Surrogate-model predictions

Calculations on bcc tungsten(100) grown on zirconium dodecaboride (100) with ML-predicted r2SCAN+rVV10 yield a work of separation of 5.3 J m-2.
With ML-predicted r2SCAN+rVV10, we obtain for V3B4(001) grown on cesium lead fluoride (100) (remark: this method failed a lab check: work of separation) a work of separation of 1.2 J m-2.
Calculations on Fm-3m La(100) on P4/mmm BaNb4O6(001) with ML-predicted r2SCAN+rVV10 yield a work of separation of 2.5 J m-2.
Calculations on P63/mmc Os(10-11) on R-3c Al2O3(0001) with ML-predicted r2SCAN+rVV10 (remark: this method failed a lab check: work of separation) yield a work of separation of 1.6 J m-2.
Calculations on nickel disilicide (110) grown on CuRhO2(10-14) with ML-predicted r2SCAN+rVV10 (remark: this method failed a lab check: work of separation) yield a work of separation of 2.8 J m-2.
Calculations on cobalt aluminide (100) grown on AgScSe2(0001) with ML-predicted r2SCAN+rVV10 (remark: this method failed a lab check: work of separation) yield a work of separation of 2.1 J m-2.
Calculations on cesium azide (110) grown on CaGa2As2(10-14) with ML-predicted r2SCAN+rVV10 yield a work of separation of 0.2 J m-2.
Calculations on Ti8C5(0001) grown on tetragonal zirconia(101) with ML-predicted r2SCAN+rVV10 (remark: this method failed a lab check: work of separation) yield a work of separation of 3.1 J m-2.
With ML-predicted r2SCAN+rVV10, we obtain for TbMg(100) grown on LaCuO3(01-12) a work of separation of 7.3 J m-2.
With ML-predicted r2SCAN+rVV10, we obtain for Cmcm FeAl6(001) on R-3m YOF(0001) (remark: this method failed a lab check: work of separation) a work of separation of 0.7 J m-2.
Calculations on scandium monoselenide (100) grown on orthorhombic barium titanate (100) with ML-predicted r2SCAN+rVV10 (remark: this method failed a lab check: work of separation) yield a work of separation of 2.1 J m-2.
Calculations on P4/mbm V3B2(110) on Fd-3m Mg2GeO4(110) with ML-predicted r2SCAN+rVV10 (remark: this method failed a lab check: work of separation) yield a work of separation of 3.6 J m-2.
Calculations on Al(111) on Cu2O(111) (cuprite structure) with ML-predicted r2SCAN+rVV10 (remark: this method failed a lab check: a work of adhesion's change between two substrates) yield a work of separation of 2 J m-2.
Calculations on Cmcm Zr3AlN(001) on Im-3m W(110) with ML-predicted r2SCAN+rVV10 yield a work of separation of 4.3 J m-2.
Calculations on copper(111) in contact with Nb-terminated Nb2AlC(0001) with ML-predicted r2SCAN+rVV10 (remark: this method has passed no lab check, and failed one on pairs that react) yield a work of separation of 4.3 J m-2.
Calculations on niobium(100) grown on pentaniobium trisilicide (100) with ML-predicted r2SCAN+rVV10 yield a work of separation of 4.4 J m-2.
Calculations on niobium diselenide (0001) grown on dimolybdenum carbide (010) with ML-predicted r2SCAN+rVV10 yield a work of separation of 2 J m-2.
Calculations on molybdenum disilicide (001) grown on Ta2Te3(20-1) with ML-predicted r2SCAN+rVV10 yield a work of separation of 0.8 J m-2.
Calculations on hafnium dodecaboride (100) grown on YGe(001) with ML-predicted r2SCAN+rVV10 yield a work of separation of 2.5 J m-2.
Calculations on tantalum trisulfide (10-1) grown on nickel(110) with ML-predicted r2SCAN+rVV10 yield a work of separation of 2.1 J m-2.
With ML-predicted r2SCAN+rVV10, we obtain for palladium monotelluride (10-10) grown on iron rhodium (110) a work of separation of 2.1 J m-2.
Calculations on niobium iron antimonide (110) grown on hexagonal cadmium sulfide (11-20) with ML-predicted r2SCAN+rVV10 yield a work of separation of 1.5 J m-2.
Calculations on tetragonal germanium dioxide (100) grown on cadmium germanium arsenide (110) with ML-predicted r2SCAN+rVV10 yield a work of separation of 0.5 J m-2.
With ML-predicted r2SCAN+rVV10, we obtain for ZrRu(100) grown on terbium vanadate (110) (remark: this method failed a lab check: work of separation) a work of separation of 2.5 J m-2.
With ML-predicted r2SCAN+rVV10, we obtain for Cmcm SrSn(001) on I-42d ZnSnSb2(100) (remark: this method failed a lab check: work of separation) a work of separation of 1.1 J m-2.
With ML-predicted r2SCAN+rVV10, we obtain for rhodium trifluoride (01-12) grown on hafnium oxide (010) [Pbca] a work of separation of 2.4 J m-2.
With ML-predicted r2SCAN+rVV10, we obtain for aluminum(001) in contact with niobium pentoxide (100) (remark: this method failed a lab check: a work of adhesion's change between two substrates) a work of separation of 1.3 J m-2.
Calculations on Pd3S(110) grown on zinc hexafluorostannate (01-12) with ML-predicted r2SCAN+rVV10 (remark: this method failed a lab check: work of separation) yield a work of separation of 0.5 J m-2.
Calculations on tantalum digermanide (0001) grown on PdHg(110) with ML-predicted r2SCAN+rVV10 yield a work of separation of 2.4 J m-2.
With ML-predicted r2SCAN+rVV10, we obtain for Be(0001) on LaAlO3(11−20) (rhombohedral perovskite structure) (remark: this method failed a lab check: a work of adhesion's change between two substrates) a work of separation of 1.3 J m-2.
With ML-predicted r2SCAN+rVV10, we obtain for W(110) on Ta3N5(110) (pseudobrookite structure) (remark: this method failed its lab check) a work of separation of 2.8 J m-2.
With ML-predicted r2SCAN+rVV10, we obtain for erbium arsenide (100) grown on PdP2O6(010) (remark: this method failed a lab check: work of separation) a work of separation of 1.1 J m-2.